Output of a DFT surrogate for materials that may not exist (not calculations):

Compound & Symmetry & System & Functional & Remark & Result \\
\hline
KAcS2 & R-3m & Mn on K's site & ML-hybrid DFT (HSE06) & further charges may be stable & transition level above valence band (0/-1) 3.38 eV \\
FeAsO$_{4}$ & I4$_{1}$md, #109 & - & ML-hybrid DFT (HSE06) & - & electronic permittivity 4.89 \\
SrLaCu$_{4}$Pd$_{2}$Pt$_{3}$Au$_{2}$ & P1, #1 & - & ML-DFT (r2SCAN) & - & phonon-limited resistivity at 300 K 17.3 μΩ cm \\
cobalt containing dissolved beryllium at 750 kelvin & - & - & ML-DFT (r2SCAN) & - & free energy of segregation to grain boundaries -0.31 eV \\
KCa2Si3O8(OH) & P-1 & interstitial Si & ML-r2SCAN with HSE06 band edges & further charges may be stable & transition level above valence band (0/-1) 4.96 eV \\
Si$_{4}$ON$_{4}$H$_{2}$ & Cmc2$_{1}$, #36 & - & ML-DD-RSH-CAM with spin-orbit coupling & - & estimated band gap 8.20 eV \\
Al5Ga2BPt & Pmma & - & ML-DFT (r2SCAN) & - & plasma frequency 4.37 eV \\
interface of β-Al$_{0.5}$In$_{0.5}$GaO$_{3}$ with β-In$_{0.25}$Ga$_{1.75}$O$_{3}$ on β-Ga$_{2}$O$_{3}$(001) & - & - & an ML model of a dielectric-dependent hybrid+SOC & this method failed a lab check & hole barrier from the first layer into the second 0.21 eV \\